formula & space group & functional & predicted band gap [eV] \\
\hline
CdRa$_{4}$O$_{5}$ & I$\bar{4}$ & ML-HSE06+D3 & 2.72 \\